Surrogate-model predictions

[surrogate HSE06] HfO2 (space group Pca21), Li on Hf's site next to W on Hf's site: binding energy (positive if they attract) (Li_Hf(-3) + W_Hf(+2) → Li_Hf–W_Hf(-1)) = 1.52 eV
[ML-predicted HSE06] alpha-SnO (space group P4/nmm), S on O's site next to a vacancy of Sn: binding energy (positive if they attract) (S_O(0) + v_Sn(-2) → S_O–v_Sn(-2)) = 0.61 eV
[ML-HSE06] rutile germanium oxide, copper–nitrogen defect pair (Cu(i)–N(O)): binding energy (positive if they attract) (N_O(0) + Cu_i(+1) → N_O–Cu_i(+1)) = 1.11 eV
[surrogate HSE06] wurtzite zinc(II) oxide, copper–sodium defect pair (Cu(i)–Na(Zn)): binding energy (positive if they attract) (Fermi level at mid-gap) = 1.1 eV
[ML-predicted HSE06] cubic indium sesquioxide, oxygen–strontium defect pair (O(i)–Sr(In)): binding energy (positive if they attract) (Fermi level at the host's own trapped hole's level) = 0.78 eV
[estimated HSE06] IGZO (InGaZnO4) (space group No. 10), nitrogen–lanthanum defect pair (N(O)–La(Zn)), an ordered alloy: binding energy (positive if they attract) (La_Zn(+1) + N_O(0) → La_Zn–N_O(+1)) = -0.14 eV
[ML-predicted HSE06] wurtzite gallium(III) nitride (space group No. 186), chromium–aluminum defect pair (Cr(i)–Al(Ga)): binding energy (positive if they attract) (between neutral defects) = 0.07 eV
[ML-HSE06] cubic diamond (carbon), zinc–oxygen defect pair (Zn(C)–O(C)): binding energy (positive if they attract) (O_C(0) + Zn_C(-1) → O_C–Zn_C(-1)) = 5.29 eV
[ML-estimated HSE06] cubic yttrium(III) oxide (space group No. 206), gallium–fluorine defect pair (Ga(Y)–F(O)): binding energy (positive if they attract) (Fermi level at the conduction band's bottom) = 0.07 eV
[ML-HSE06] 4H-silicon carbide, fluorine–magnesium defect pair (F(i)–Mg(Si)): binding energy (positive if they attract) (Mg_Si(0) + F_i(+1) → Mg_Si–F_i(+1)) = 1.86 eV
[ML-predicted HSE06] beta-gallia, beryllium–fluorine defect pair (Be(i)–F(O)): binding energy (positive if they attract) (F_O(+1) + Be_i(+2) → F_O–Be_i(+3)) = -0.79 eV
[surrogate HSE06] low quartz (silicon dioxide), fluorine–vacancy defect pair (F(i)–V(Si)): binding energy (positive if they attract) (between neutral defects) = 2.23 eV
[estimated HSE06] ordered Hf0.5Zr0.5O2 (space group No. 7), yttrium–manganese defect pair (Y(Zr)–Mn(Hf)), an ordered alloy: binding energy (positive if they attract) (Mn_Hf(-3) + Y_Zr(-1) → Mn_Hf–Y_Zr(-4)) = -0.34 eV
[surrogate HSE06] cubic Sc2O3 (space group Ia-3), vacancy of Sc next to interstitial Cr: binding energy (positive if they attract) (v_Sc(-3) + Cr_i(+2) → v_Sc–Cr_i(-1)) = 3.56 eV
[estimated HSE06] alpha-germanium, sodium–antimony defect pair (Na(i)–Sb(Ge)): binding energy (positive if they attract) (Sb_Ge(+1) + Na_i(+1) → Sb_Ge–Na_i(+2)) = -0.29 eV
[estimated HSE06] HfSiO4 (space group I41/amd), C on Si's site next to Lu on Hf's site: binding energy (positive if they attract) (between neutral defects) = 1.35 eV